Properties predicted by machine learning (not calculations):

Task: estimate the ML-r2SCAN meta-GGA result for hexagonal Ba2Sr4Si3O12(0001) in P-6, no. 174.
Answer: VBM depth below vacuum 3.92 eV

Q: What does ML-HSE06 hybrid DFT give for monoclinic C14F10O4 in P2/c, no. 13?
A: The predicted VBM–CBM gap is 3.10 eV.